Calculated results with some random noise added

Crystal & Space group & Case & Theory & Result \\
\hline
monoclinic hafnia & No. 14 & Sc_{Hf}–W_{Hf} center & approximate HSE & (2+/+) CTL below the CBM 6.09 eV \\
GaAs (gallium(III) arsenide) & - & As_{Ga}–Zn_{Ga} center & approximate HSE & (0/−) CTL below the CBM 0.33 eV \\
hexagonal boron nitride & - & C_{N}–C_{N} center & approximate HSE & (−/2−) CTL below the CBM 1.89 eV \\
zinc-blende GaP & F-43m & Mg on Ga's site next to a vacancy of P & approximate HSE & (2−/3−) CTL below the CBM -0.32 eV \\
α-quartz silicon dioxide & No. 154 & Hf_{Si}–O_{i} center & approximate HSE & (0/−) CTL below the CBM 4.2 eV \\
monoclinic gallium(III) oxide & - & C_{O}–Ti_{Ga} center & approximate HSE & (+/−) CTL below the CBM 0.89 eV \\